# Surrogate-model predictions for known or invented materials (not first-principles results)

When Zr3B2P8O24Cl10 (#2) is calculated with ML-r2SCAN+rVV10, the ΔE_f is -2.37 eV/atom.